## melt-quenched amorphous Al0.45P0.29Si0.26O1.92
ML-r2SCAN with HSE06's shift results
remark: a learned potential made the glass; this method failed a lab check
predicted Tauc gap: 6.9 eV

## melt-quenched amorphous Si0.47Hf0.37Ge0.16O2
ML-r2SCAN with HSE06's shift results
remark: a learned potential made the glass; this method failed a lab check
predicted Tauc gap: 5.9 eV

## melt-quenched amorphous Sb0.29Se0.25Ge0.23Te0.23
ML-r2SCAN with HSE06's shift results
remark: a learned potential made the glass; this method failed a lab check
predicted Tauc gap: 0.6 eV

## amorphous As13Ga9S78
ML-r2SCAN with HSE06's shift results
remark: a learned potential made the glass; this method failed a lab check
predicted Tauc gap: 2.0 eV

## melt-quenched amorphous silicon lutetium oxynitride (Lu/(Si+Lu) = 0.33, N/(N+O) = 0.32)
ML-r2SCAN with HSE06's shift results
remark: a learned potential made the glass; this method failed a lab check
predicted Tauc gap: 4.9 eV

## melt-quenched amorphous Ge0.4Ti0.32Si0.28O2
ML-r2SCAN with HSE06's shift results
remark: a learned potential made the glass; this method failed a lab check
predicted Tauc gap: 4.8 eV

## amorphous Ge25Sb3Te47Se25
ML-r2SCAN with HSE06's shift results
remark: a learned potential made the glass; this method failed a lab check
predicted Tauc gap: 0.8 eV

## amorphous Si83Zr12Al5 oxide
ML-r2SCAN with HSE06's shift results
remark: a learned potential made the glass; this method failed a lab check
predicted Tauc gap: 6.1 eV

## melt-quenched amorphous yttrium silicon oxynitride (Si/(Y+Si) = 0.28, N/(N+O) = 0.05)
ML-r2SCAN with HSE06's shift results
remark: a learned potential made the glass; this method failed a lab check
predicted Tauc gap: 5.0 eV

## melt-quenched amorphous Ti0.58La0.42O1.79
ML-r2SCAN with HSE06's shift results
remark: a learned potential made the glass; this method failed a lab check
predicted Tauc gap: 4.4 eV

## amorphous Al76Cu24 oxide
ML-r2SCAN with HSE06's shift results
remark: a learned potential made the glass; this method failed a lab check
predicted Tauc gap: 4.2 eV

## melt-quenched amorphous In0.71Zn0.19W0.1O1.55
ML-r2SCAN with HSE06's shift results
remark: a learned potential made the glass; this method failed a lab check
predicted Tauc gap: 2.7 eV

## melt-quenched amorphous Si0.7Zr0.24B0.06O1.97
ML-r2SCAN with HSE06's shift results
remark: a learned potential made the glass; this method failed a lab check
predicted Tauc gap: 6.0 eV

## melt-quenched amorphous Se0.82As0.11Zn0.07
ML-r2SCAN with HSE06's shift results
remark: a learned potential made the glass; this method failed a lab check
predicted Tauc gap: 1.4 eV

## melt-quenched amorphous Ge0.57Te0.37Sb0.06
ML-r2SCAN with HSE06's shift results
remark: a learned potential made the glass; this method failed a lab check
predicted Tauc gap: 0.3 eV

## amorphous Si30Te46S24
ML-r2SCAN with HSE06's shift results
remark: a learned potential made the glass; this method failed a lab check
predicted Tauc gap: 1.3 eV

## amorphous Ge8Te92
ML-r2SCAN with HSE06's shift results
remark: a learned potential made the glass; this method failed a lab check
predicted Tauc gap: 0.5 eV

## amorphous Hf48Ta20Si16Lu16 oxide
ML-r2SCAN with HSE06's shift results
remark: a learned potential made the glass; this method failed a lab check
predicted Tauc gap: 5.1 eV

## melt-quenched amorphous W0.76Ti0.24O2.76
ML-r2SCAN with HSE06's shift results
remark: a learned potential made the glass; this method failed a lab check
predicted Tauc gap: 4.0 eV

## a-Si–Nb–Hf–O (15.2 at.% Si, 13.7 at.% Nb, 2.2 at.% Hf and 68.9 at.% O)
ML-r2SCAN with HSE06's shift results
remark: a learned potential made the glass; this method failed a lab check
predicted Tauc gap: 4.6 eV

## amorphous Si16Sb9Se75
ML-r2SCAN with HSE06's shift results
remark: a learned potential made the glass; this method failed a lab check
predicted Tauc gap: 1.6 eV

## amorphous In30Te21Se49
ML-r2SCAN with HSE06's shift results
remark: a learned potential made the glass; this method failed a lab check
predicted Tauc gap: 1.1 eV

## melt-quenched amorphous Zr0.57La0.43O1.78
ML-r2SCAN with HSE06's shift results
remark: a learned potential made the glass; this method failed a lab check
predicted Tauc gap: 5.2 eV

## melt-quenched amorphous Se0.44Te0.3Si0.26
ML-r2SCAN with HSE06's shift results
remark: a learned potential made the glass; this method failed a lab check
predicted Tauc gap: 1.4 eV

## melt-quenched amorphous Pb0.84Bi0.16O1.08
ML-r2SCAN with HSE06's shift results
remark: a learned potential made the glass; this method failed a lab check
predicted Tauc gap: 2.6 eV

## amorphous Mo41W33B26 oxide
ML-r2SCAN with HSE06's shift results
remark: a learned potential made the glass; this method failed a lab check
predicted Tauc gap: 4.0 eV

## melt-quenched amorphous Si0.64K0.23B0.13O1.59
ML-r2SCAN with HSE06's shift results
remark: a learned potential made the glass; this method failed a lab check
predicted Tauc gap: 6.6 eV

## melt-quenched amorphous Zn0.49Hf0.34Al0.17O1.42
ML-r2SCAN with HSE06's shift results
remark: a learned potential made the glass; this method failed a lab check
predicted Tauc gap: 4.1 eV

## melt-quenched amorphous Hf0.84Si0.12Sc0.04O1.98
ML-r2SCAN with HSE06's shift results
remark: a learned potential made the glass; this method failed a lab check
predicted Tauc gap: 5.6 eV

## melt-quenched amorphous Ge0.41Se0.34Sb0.25
ML-r2SCAN with HSE06's shift results
remark: a learned potential made the glass; this method failed a lab check
predicted Tauc gap: 0.5 eV

## melt-quenched amorphous Zr0.61Sr0.26Pb0.13O1.61
ML-r2SCAN with HSE06's shift results
remark: a learned potential made the glass; this method failed a lab check
predicted Tauc gap: 4.2 eV

## amorphous B10Sn8Se82
ML-r2SCAN with HSE06's shift results
remark: a learned potential made the glass; this method failed a lab check
predicted Tauc gap: 1.4 eV